According to ML-r2SCAN+U shifted to the HSE06 gap, KScCr2Ag2F11 (P21) has an absorption threshold for vertical transitions at α = 10 μm⁻¹ of 6.2 eV.
At the ML-r2SCAN+rVV10 level, Cs2K3Sr3Ca2Sb5 (P-62m) shows a Young's modulus of 32 GPa.
At the ML-r²SCAN level, Nd2Cd5S8 (P2/m) (remark: 4f levels left out) shows an estimated direct band gap of 1.8 eV.
According to ML-r²SCAN, CaPt4Ge2 (P42/mnm) has an elastic stiffness C11 of 206 GPa.
At the ML-r²SCAN level, MgCr4S8 (R-3m) shows a smallest principal Drude plasma energy ħω_p of 1.0 eV.
According to ML-r²SCAN, LaCu2Zn9 (I41/amd) has a bulk modulus of elasticity of 98 GPa.
According to ML-r2SCAN+U, CuZnPdF6 (P42nm) has a ρ_calc of 5.3 g/cm^3.
According to ML-r2SCAN+rVV10, the Cr (110)–quartz-type GeO2 (0001) interface (remark: this method failed a lab check) has an equilibrium wetting angle θeq of 131 °.
According to ML-r2SCAN+U, Pb2BiGaO6 (C2/m) has an estimated ∂Eg/∂(ln V) of 0.1 eV.
According to ML-r²SCAN, Sr2ZnZrO5 (Cmc21) has a splitting of the top two valence bands of 0.00 eV.
According to ML-r2SCAN with HSE06 band edges, P_{S} in AgTaS3 (Cmcm) (in the growth environment that most promotes this defect) (remark: further charges may be stable) has a formation energy (charge +1, Fermi level at VBM) of 1.5 eV.
At the ML-r2SCAN+rVV10 level, the palmierite-type Ba3P2O8 (0001)/rhombohedral B6As (0001) interface, lattice match 2 shows an interfacial dipole shift of -1.2 eV.